# Estimates from a network trained on simulations for real and hypothetical materials (not calculations)

Crystal; Space group; Case; Functional; Antisite pair formation energy (nearby sites) [eV]
tetragonal Nb₄Ni₁₅Ta; P4/mmm; Nb–Ta antisite pair, charge: 0; ML-r2SCAN meta-GGA; -0.36
orthorhombic BGaRu; Pmma; Ga–Ru antisite pair, charge: 0; ML-r2SCAN meta-GGA; 3.01
rhombohedral Ge₄SeTe₃; R3m; Se–Ge antisite pair, charge: 0; ML-r2SCAN+rVV10; 1.35
orthorhombic B₆CrMn₂; Immm; Mn–B antisite pair, charge: 0; ML-r2SCAN meta-GGA; 4.28
rhombohedral As₂BaSn₂; R3̄m; Sn–Ba antisite pair, charge: 0; ML-r2SCAN+rVV10; 1.35
orthorhombic ErSiZn₂; Pnma; Zn–Si antisite pair, charge: 0; ML-r2SCAN meta-GGA; 0.72
triclinic NiO₇TeV₂; P1̄; Ni–V antisite pair, charge: 0; ML-r2SCAN+U; 1.26
tetragonal Ca₂FFeO₃; P4/nmm; Fe–Ca antisite pair, charge: 0; ML-r2SCAN+U; 2.94
hexagonal BiC₂PV₄; P6̄m2; Bi–V antisite pair, charge: 0; ML-r2SCAN meta-GGA; 4.73
rhombohedral Bi₂Se₂Te; R3̄m; Te–Se antisite pair, charge: 0; ML-r2SCAN+rVV10; 0.14
Lu2O2S; Pnnm; O and S on each other's sites, charge: 0; ML-r2SCAN meta-GGA; 4.02
V2GaC; P63/mmc; Ga and V on each other's sites, charge: 0; ML-r2SCAN meta-GGA; 3.52
C20H20F6O4PS12; P-1; F and O on each other's sites, charge: 0; ML-r2SCAN+rVV10; 2.11
trigonal B₂O₆Te; P321; B–Te antisite pair, charge: 0; ML-r2SCAN meta-GGA; 4.26
tetragonal InPPd₅; P4/mmm; In–Pd antisite pair, charge: 0; ML-r2SCAN meta-GGA; 2.39
hexagonal CrNb₃Se₆; P6₃22; Cr–Nb antisite pair, charge: 0; ML-r2SCAN meta-GGA; 1.86